Surrogate-model predictions

Task: estimate the ML-DFT-HSE06 result for magnesium incorporated on the carbon sublattice complexed with beryllium incorporated on the silicon sublattice in zinc blende SiC.
Answer: E_b (Be_Si¹⁻ + Mg_C⁰ → (Be_Si–Mg_C)¹⁻, positive if bound) 2.6 eV

Task: estimate the estimated DFT-HSE06 result for beryllium incorporated on the scandium sublattice complexed with aluminum incorporated on the scandium sublattice in cubic Sc2O3.
Answer: E_b (Al_Sc⁰ + Be_Sc¹⁺ → (Al_Sc–Be_Sc)¹⁺, positive if bound) 0.71 eV

Q: What does ML-estimated DFT-HSE06 give for lanthanum incorporated on the hafnium sublattice complexed with barium incorporated on the hafnium sublattice in m-HfO2?
A: The E_b (Ba_Hf¹⁺ + La_Hf⁰ → (Ba_Hf–La_Hf)¹⁺, positive if bound) is 0.46 eV.

Task: estimate the surrogate DFT-HSE06 result for migration of the Y_Zn–V_Zn pair in ZnO (q=-1).
Answer: migration barrier 1.29 eV

Task: estimate the estimated DFT-HSE06 result for P on Te's site next to Se on Te's site in zinc-blende CdTe [F-43m] (remark: shallow levels aren't counted).
Answer: transition level (1+/1-) above E_v 0.18 eV

Task: estimate the ML-predicted DFT-HSE06 result for the copper interstitial complexed with germanium incorporated on the magnesium sublattice in MgO (remark: shallow levels aren't counted).
Answer: double acceptor level (1-/2-) above E_v 6.34 eV

Q: What does estimated DFT-r2SCAN give for migration of the Ni_Ga–V_Ga pair in β-Ga2O3 [C2/m] (q=+4)?
A: The migration barrier is 2.73 eV.

Q: What does estimated DFT-HSE06 give for Ti on W's site next to interstitial F in 2H-WS2 [P63/mmc]?
A: The E_b (Ti_W⁰ + F_i¹⁻ → (Ti_W–F_i)¹⁻, positive if bound) is 0.39 eV.

Task: estimate the surrogate DFT-HSE06 result for the hydrogen interstitial complexed with arsenic incorporated on the zirconium sublattice in monoclinic ZrO2 [P21/c].
Answer: E_b (As_Zr¹⁻ + H_i¹⁻ → (As_Zr–H_i)²⁻, positive if bound) 0.65 eV

Task: estimate the ML-predicted DFT-r2SCAN result for migration of the chromium interstitial in Si (q=+3).
Answer: migration barrier 1.3 eV

Task: estimate the estimated DFT-HSE06 result for the lithium interstitial complexed with copper incorporated on the calcium sublattice in alpha-CaF2 (remark: shallow levels aren't counted).
Answer: double donor level (2+/1+) above E_v 1.09 eV

Task: estimate the ML-estimated DFT-HSE06 result for migration of the gold interstitial in ZnSe (q=+1).
Answer: migration barrier 0.46 eV

Q: What does ML-DFT-HSE06 give for a vacancy of C next to interstitial Fe in C [Fd-3m]?
A: The E_b (neutral pair from neutral constituents, positive if bound) is 8.03 eV.

Q: What does ML-predicted DFT-HSE06 give for Li on Al's site next to interstitial N in wurtzite AlN [P63mc]?
A: The E_b (Fermi energy at the conduction band edge, positive if bound) is -1.94 eV.

Q: What does estimated DFT-HSE06 give for Ta on Al's site next to interstitial H in alpha-Al2O3 [R-3c]?
A: The E_b (Ta_Al²⁻ + H_i¹⁻ → (Ta_Al–H_i)³⁻, positive if bound) is 0.53 eV.

Q: What does ML-DFT-HSE06 give for Na on Ge's site next to interstitial Li in rutile GeO2 [P42/mnm]?
A: The E_b (Na_Ge¹⁺ + Li_i¹⁺ → (Na_Ge–Li_i)²⁺, positive if bound) is 0.24 eV.

Q: What does ML-DFT-HSE06 give for migration of the La_Ga–V_Ga pair in GaP (q=-3)?
A: The migration barrier is 2.55 eV.

Q: What does estimated DFT-HSE06 give for silicon incorporated on the zirconium sublattice complexed with phosphorus incorporated on the zirconium sublattice in HfZrO4 [Pc] (long-range-ordered alloy)?
A: The E_b (P_Zr¹⁺ + Si_Zr⁰ → (P_Zr–Si_Zr)¹⁺, positive if bound) is 0.92 eV.

Q: What does ML-estimated DFT-HSE06 give for an oxygen monovacancy complexed with rhenium incorporated on the tin sublattice in alpha-SnO (remark: shallow levels aren't counted)?
A: The triple donor level (3+/2+) above E_v is 0.18 eV.

Task: estimate the ML-predicted DFT-r2SCAN result for Ar migration by the interstitial mechanism in AlAs [F-43m] (zinc-blende, charge 0).
Answer: migration barrier 1.18 eV

Task: estimate the ML-predicted DFT-HSE06 result for rhenium incorporated on the tungsten sublattice complexed with nitrogen incorporated on the selenium sublattice in 2H-WSe2 [P63/mmc].
Answer: E_b (N_Se¹⁻ + Re_W¹⁺ → (N_Se–Re_W)⁰, positive if bound) 0.42 eV

Q: What does ML-DFT-HSE06 give for the iron interstitial complexed with zinc incorporated on the indium sublattice in InP (remark: shallow levels aren't counted)?
A: The donor level (1+/0) above E_v is 0.59 eV.

Task: estimate the surrogate DFT-HSE06 result for the lithium interstitial complexed with arsenic incorporated on the gallium sublattice in GaN.
Answer: E_b (neutral pair from neutral constituents, positive if bound) 0.4 eV

Task: estimate the estimated DFT-HSE06 result for the manganese interstitial complexed with germanium incorporated on the silicon sublattice in β-Si3N4.
Answer: E_b (Fermi energy at the valence band edge, positive if bound) -0.01 eV

Task: estimate the estimated DFT-HSE06 result for lanthanum incorporated on the hafnium sublattice complexed with gallium incorporated on the hafnium sublattice in hafnon (HfSiO4).
Answer: E_b (Ga_Hf⁰ + La_Hf⁰ → (Ga_Hf–La_Hf)⁰, positive if bound) 0.84 eV

Q: What does ML-estimated DFT-HSE06 give for an oxygen monovacancy complexed with calcium incorporated on the zinc sublattice in InGaZnO4 [P2/m] (long-range-ordered alloy) (remark: shallow levels aren't counted)?
A: The transition level (2+/0) above E_v is 2.55 eV.

Task: estimate the ML-predicted DFT-HSE06 result for the potassium interstitial complexed with arsenic incorporated on the silicon sublattice in zinc blende SiGe (long-range-ordered alloy) (remark: shallow levels aren't counted).
Answer: transition level (2+/0) above E_v 0.88 eV

Q: What does ML-predicted DFT-r2SCAN give for migration of the fluorine interstitial in bixbyite Y2O3 [Ia-3] (q=+1)?
A: The migration barrier is 1.99 eV.

Task: estimate the ML-predicted DFT-HSE06 result for Ca on In's site next to interstitial Li in bixbyite In2O3 [Ia-3].
Answer: E_b (Ca_In⁰ + Li_i¹⁺ → (Ca_In–Li_i)¹⁺, positive if bound) 0.27 eV

Task: estimate the surrogate DFT-HSE06 result for zinc incorporated on the silicon sublattice complexed with yttrium incorporated on the silicon sublattice in sinoite (Si2N2O).
Answer: E_b (Y_Si⁰ + Zn_Si⁰ → (Y_Si–Zn_Si)⁰, positive if bound) 1.05 eV

Task: estimate the ML-DFT-HSE06 result for a lanthanum monovacancy complexed with copper incorporated on the aluminum sublattice in rhombohedral perovskite LaAlO3.
Answer: E_b (Cu_Al¹⁻ + V_La³⁻ → (Cu_Al–V_La)⁴⁻, positive if bound) -0.23 eV

Q: What does estimated DFT-HSE06 give for Hf on Mo's site next to W on Mo's site in 2H-MoS2 [P63/mmc]?
A: The E_b (Hf_Mo⁰ + W_Mo⁰ → (Hf_Mo–W_Mo)⁰, positive if bound) is -0.07 eV.